Estimated by a model fitted to DFT

Within surrogate r2SCAN+rVV10, cubic RuAl(100) grown on cubic AlAs(110) (remark: this method failed a lab check: work of separation) is found to have an ideal work of separation (W_sep) of 3.99 J m⁻². Within surrogate r2SCAN+rVV10, cubic ScF3(110) grown on monoclinic Al2O3(100) is found to have an ideal work of separation (W_sep) of 0.88 J m⁻². Pnma HfSi(001) on Cmcm InVO4(010) was studied in surrogate r2SCAN+rVV10 (remark: this method failed a lab check: work of separation), where its ideal work of separation (W_sep) equals 1.85 J m⁻². Within surrogate r2SCAN+rVV10, the Ca(111)–W2B(101) interface (remark: this method has passed no lab check, and failed one on pairs that react) is found to have a separation work of 2.59 J m⁻². Within surrogate r2SCAN+rVV10, hexagonal Ta4AlC3(0001) grown on tetragonal FePd(001) is found to have an ideal work of separation (W_sep) of 4.97 J m⁻². Within surrogate r2SCAN+rVV10, orthorhombic Bi2Al4O9(100) grown on tetragonal InGaAs2(100) [zincblende (110)] is found to have an ideal work of separation (W_sep) of 0.82 J m⁻². Within surrogate r2SCAN+rVV10, cubic ScRh3(100) grown on tetragonal NbPd3(001) is found to have an ideal work of separation (W_sep) of 6.7 J m⁻². Within surrogate r2SCAN+rVV10, Sc(0001) on N-ended TaN(0001) (tungsten carbide structure) (remark: this method has passed no lab check, and failed one on pairs that react) is found to have a separation work of 7.25 J m⁻². Within surrogate r2SCAN+rVV10, orthorhombic TaB(010) grown on tetragonal NiF2(100) (remark: this method failed a lab check: work of separation) is found to have an ideal work of separation (W_sep) of 1.74 J m⁻². Pnma CaZrO3(010) on Fm-3m CdF2(110) was studied in surrogate r2SCAN+rVV10, where its ideal work of separation (W_sep) equals 1.6 J m⁻². Fm-3m ScSb(100) on Pm-3m FeRh(110) was studied in surrogate r2SCAN+rVV10, where its ideal work of separation (W_sep) equals 2.29 J m⁻². cubic LaH2(111) grown on hexagonal C(0001) was studied in surrogate r2SCAN+rVV10, where its ideal work of separation (W_sep) equals 0.61 J m⁻². cubic MgAg(110) grown on monoclinic ZnWO4(110) was studied in surrogate r2SCAN+rVV10 (remark: this method failed a lab check: work of separation), where its ideal work of separation (W_sep) equals 1.51 J m⁻². Within surrogate r2SCAN+rVV10, the Pt3Sn(111)–Sc2Si2O7(110) interface (remark: this method failed a lab check: a work of adhesion's change between two substrates) is found to have a separation work of 0.71 J m⁻². Within surrogate r2SCAN+rVV10, P63/mmc C(0001) on P4/mmm K2PtCl4(111) (remark: this method failed a lab check: work of separation) is found to have an ideal work of separation (W_sep) of 0.18 J m⁻². I4/mcm TiSb2(112) on Pnnm FeSe2(001) was studied in surrogate r2SCAN+rVV10 (remark: this method failed a lab check: work of separation), where its ideal work of separation (W_sep) equals 1.99 J m⁻². hexagonal Nb2GaC(0001) grown on hexagonal ScB2(0001) was studied in surrogate r2SCAN+rVV10, where its ideal work of separation (W_sep) equals 8.44 J m⁻². Within surrogate r2SCAN+rVV10, cubic MgPd(100) grown on cubic MgS(100) (remark: this method failed a lab check: work of separation) is found to have an ideal work of separation (W_sep) of 1.28 J m⁻². cubic Cr(110) grown on rhombohedral B6As(10-11) was studied in surrogate r2SCAN+rVV10 (remark: this method failed a lab check: work of separation), where its ideal work of separation (W_sep) equals 3.86 J m⁻². orthorhombic ZrSi(010) grown on rhombohedral KYS2(10-11) was studied in surrogate r2SCAN+rVV10 (remark: this method failed a lab check: work of separation), where its ideal work of separation (W_sep) equals 0.56 J m⁻². Cmcm ScGe(010) on Fd-3m SrPd2(110) was studied in surrogate r2SCAN+rVV10, where its ideal work of separation (W_sep) equals 2.53 J m⁻². Within surrogate r2SCAN+rVV10, cubic Au(111) grown on orthorhombic OsSb2(010) (remark: this method failed a lab check: work of separation) is found to have an ideal work of separation (W_sep) of 1.5 J m⁻². tetragonal CoPt(001) grown on orthorhombic Ru2Si(100) was studied in surrogate r2SCAN+rVV10, where its ideal work of separation (W_sep) equals 4.32 J m⁻². cubic Pd13Te3(111) grown on hexagonal Mg(10-10) was studied in surrogate r2SCAN+rVV10, where its ideal work of separation (W_sep) equals 3.22 J m⁻². cubic Pd13Te3(100) grown on cubic InAs(100) was studied in surrogate r2SCAN+rVV10 (remark: this method failed a lab check: work of separation), where its ideal work of separation (W_sep) equals 2.63 J m⁻². Within surrogate r2SCAN+rVV10, Mg(0001) on NbB(111) (CrB structure) (remark: this method has passed no lab check, and failed one on pairs that react) is found to have a separation work of 2.52 J m⁻². Within surrogate r2SCAN+rVV10, cubic Mo3Ge(111) grown on tetragonal Ti5Si4(100) is found to have an ideal work of separation (W_sep) of 4.84 J m⁻². Within surrogate r2SCAN+rVV10, C2/m NbAs2(001) on Pnnm Zr2Se(100) is found to have an ideal work of separation (W_sep) of 2.04 J m⁻². orthorhombic LaBO3(011) grown on monoclinic SrGa4O7(100) was studied in surrogate r2SCAN+rVV10, where its ideal work of separation (W_sep) equals 1.84 J m⁻². the Ir(111)–YAlO3(100) interface was studied in surrogate r2SCAN+rVV10 (remark: this method failed a lab check: a work of adhesion's change between two substrates), where its separation work equals 1.45 J m⁻². I-42d AgAlSe2(103) on F-43m CuI(110) was studied in surrogate r2SCAN+rVV10, where its ideal work of separation (W_sep) equals 0.37 J m⁻². cubic ZnTe(111)B grown on hexagonal BN(0001) was studied in surrogate r2SCAN+rVV10, where its ideal work of separation (W_sep) equals 0.26 J m⁻².